crystal & functional & remark & result \\
\hline
AlP$_{0.5}$As$_{0.5}$/InP interface, pseudomorphic on InP(001) & ML-HSE06 + spin-orbit coupling & this method failed a lab check & CBO (InP − AlAs$_{0.5}$P$_{0.5}$) -0.11 eV \\
GaAs/In0.1875Al0.8125P on AlAs0.8125P0.1875(001) & ML-HSE06 + spin-orbit coupling & this method failed a lab check & CBO (In$_{0.1875}$Al$_{0.8125}$P − GaAs) -0.16 eV \\
Zn$_{0.6875}$Mg$_{0.3125}$S$_{0.125}$Te$_{0.875}$/InAs$_{0.25}$N$_{0.4375}$Sb$_{0.3125}$ interface, pseudomorphic on InAs(110) & ML-HSE06 + spin-orbit coupling & this method failed a lab check & CBO (InAs$_{0.25}$N$_{0.4375}$Sb$_{0.3125}$ − Zn$_{0.6875}$Mg$_{0.3125}$S$_{0.125}$Te$_{0.875}$) -1.28 eV \\
In$_{0.75}$Al$_{0.25}$As$_{0.1875}$P$_{0.8125}$/Ge$_{0.5}$Si$_{0.5}$ interface, pseudomorphic on GaAs(110) & ML-HSE06 + spin-orbit coupling & this method failed a lab check & CBO (Si$_{0.5}$Ge$_{0.5}$ − In$_{0.75}$Al$_{0.25}$As$_{0.1875}$P$_{0.8125}$) -0.20 eV \\